ML-r²SCAN+U gives the (311) surface of CaSc2O4 (Fd-3m) an E_surf of 1.42 J/m².